Properties predicted by machine learning for possibly hypothetical materials.

ML-r²SCAN+rVV10 run on amorphous Si63B34Sr3 oxide (remark: a learned potential made the glass) finished: density = 2.2 g/cc
ML-r²SCAN+rVV10 run on a-Hf₀.₈₃Y₀.₁Mg₀.₀₇O₁.₈₈ (remark: a learned potential made the glass) finished: density = 8.8 g/cc
ML-r²SCAN+rVV10 run on amorphous Zr80Ta20 oxide (remark: a learned potential made the glass) finished: density = 6.1 g/cc
ML-r2SCAN run on amorphous Hf₀.₄₇Ti₀.₃₁B₀.₂₂ alloy (remark: a learned potential made the glass) finished: density = 10.1 g/cc
ML-r²SCAN+rVV10 run on a-Hf₀.₅₅Sc₀.₁₇Y₀.₁₅Al₀.₁₃O₁.₇₇₅ (remark: a learned potential made the glass) finished: density = 7.4 g/cc
ML-r²SCAN+rVV10 run on a-Sn₀.₃₈Al₀.₃₃Ga₀.₂₉O₁.₆₉ (remark: a learned potential made the glass) finished: density = 5.3 g/cc
ML-r²SCAN+rVV10 run on a-Zr₀.₇₈Ti₀.₁₅Ta₀.₀₇O₂.₀₃₅ (remark: a learned potential made the glass) finished: density = 5.5 g/cc
ML-r²SCAN+rVV10 run on a-La₀.₉₆Al₀.₀₄O₁.₅ (remark: a learned potential made the glass) finished: density = 6.1 g/cc
ML-r²SCAN+rVV10 run on amorphous Hf50Si36Al14 oxynitride with 32% N (remark: a learned potential made the glass) finished: density = 6.6 g/cc
ML-r²SCAN+rVV10 run on a-Al₀.₉₂La₀.₀₈O₁.₅ (remark: a learned potential made the glass) finished: density = 3.5 g/cc
ML-r²SCAN+rVV10 run on a-Ge₀.₅₄Te₀.₁₁Se₀.₃₅ (remark: a learned potential made the glass) finished: density = 5.0 g/cc
ML-r²SCAN+rVV10 run on amorphous Mo79La12Ge9 oxide (remark: a learned potential made the glass) finished: density = 4.8 g/cc
ML-r²SCAN+rVV10 run on a-Zr₀.₃₈Ti₀.₃₇Mg₀.₂₅O₁.₇₅ (remark: a learned potential made the glass) finished: density = 4.4 g/cc
ML-r²SCAN+rVV10 run on amorphous Ta93Mo7 oxide (remark: a learned potential made the glass) finished: density = 7.3 g/cc
ML-r²SCAN+rVV10 run on amorphous Ga64Si20Sn16 oxide (remark: a learned potential made the glass) finished: density = 4.8 g/cc
ML-r²SCAN+rVV10 run on a-La₀.₅₇Ta₀.₃₇Al₀.₀₆O₁.₈₇ (remark: a learned potential made the glass) finished: density = 6.9 g/cc